# Machine-learning estimates for known or invented materials

With ML-GW (G0W0 from HSE06), we obtain for Ca₄Sb₂Te in I4̄2d an estimated band gap of 2.29 eV.

With ML-hybrid DFT (HSE06), we obtain for Fe₂H₈NSe in P2₁/m an estimated band gap of 1.25 eV.

Calculations on CdAl₂SiAs₄ in P222₁ with ML-hybrid DFT (HSE06) yield an estimated band gap of 1.95 eV.

With ML-hybrid DFT (HSE06), we obtain for C₁₈H₂₀Br₂N₄S₆ in P1̄ an estimated band gap of 1.98 eV.

Calculations on Dy₂O₃ in Amm2 with ML-PBE0 (remark: 4f levels left out) yield an estimated band gap of 5.60 eV.

Calculations on C₁₀H₇BrN₂O₂ in P1̄ with ML-hybrid DFT (HSE06) yield an estimated band gap of 3.17 eV.

With ML-hybrid DFT (HSE06), we obtain for K₂AgCl₄ in P4/mmm an estimated band gap of 1.61 eV.

Calculations on CoGa2Te4 in I-4 with ML-hybrid DFT (HSE06) yield an estimated band gap of 1.65 eV.

With ML-HSEsol, we obtain for SrGe₇Te₂S₁₀ in P6₃mc an estimated band gap of 1.69 eV.

With ML-hybrid DFT (HSE06), we obtain for LiCdGaSe3 in Cc an estimated band gap of 2.50 eV.

Calculations on Ba₃Fe₄O₉ in P1̄ with ML-HSE06+D3 yield an estimated band gap of 3.90 eV.

With ML-QSGW, we obtain for RhAlO₃ in Pcca an estimated band gap of 4.75 eV.

With ML-hybrid DFT (HSE06), we obtain for Ga₂AlSbTe₆ in Cm an estimated band gap of 1.17 eV.

With ML-HSEsol, we obtain for InBrI₂ in Ibam an estimated band gap of 2.85 eV.

Calculations on HgSiBi₂ in R3̄m with ML-hybrid DFT (HSE06) yield an estimated band gap of 0.00 eV.

Calculations on MgGa4As2S4 in I-42d with ML-hybrid DFT (HSE06) yield an estimated band gap of 2.33 eV.

Calculations on GdCrBr6 in C2 with ML-hybrid DFT (HSE06) yield an estimated band gap of 3.13 eV.

Calculations on La₂ZnRhO₆ in P1̄ with ML-hybrid DFT (HSE06) yield an estimated band gap of 1.52 eV.

With ML-hybrid DFT (HSE06), we obtain for Pd7GeSi2 in I4/mmm an estimated band gap of 0.00 eV.

Calculations on ZnBeSe₂ in Pmc2₁ with ML-hybrid DFT (HSE06) yield an estimated band gap of 3.45 eV.

With ML-hybrid DFT (HSE06), we obtain for K₄BaSi₃O₉ in Ama2 an estimated band gap of 5.98 eV.

Calculations on KCaMoReO₈ in P2/c with ML-hybrid DFT (HSE06) yield an estimated band gap of 4.40 eV.

Calculations on Sr₂NdTaO₆ in P2₁/c with ML-hybrid DFT (HSE06) (remark: 4f levels left out) yield an estimated band gap of 5.35 eV.

Calculations on Ba₂PoF₈ in Imm2 with ML-hybrid DFT (HSE06) yield an estimated band gap of 6.37 eV.

With ML-hybrid DFT (HSE06), we obtain for Ca₃₀AlVO₃₂ in P4/mmm an estimated band gap of 1.80 eV.

Calculations on LaAu₃(NO₂)₄(NO₃)₁₆ in P1̄ with ML-HSE06+D3 yield an estimated band gap of 3.55 eV.

With ML-hybrid DFT (HSE06), we obtain for Ag₃ReBr₈ in C222 an estimated band gap of 0.00 eV.

Calculations on Ag₈Ni₇VO₁₆ in R3̄m with ML-hybrid DFT (HSE06) yield an estimated band gap of 0.00 eV.

Calculations on CuNb2PS10 in C2/c with ML-hybrid DFT (HSE06) yield an estimated band gap of 2.03 eV.

Calculations on BeAl2SiN4 in Ibca with ML-hybrid DFT (HSE06) yield an estimated band gap of 4.93 eV.

Calculations on TiNiBi12B12O40 in I23 with ML-hybrid DFT (HSE06) yield an estimated band gap of 1.08 eV.

Calculations on YCuZnP₂ in P3m1 with ML-GW (G0W0 from HSE06) yield an estimated band gap of 0.55 eV.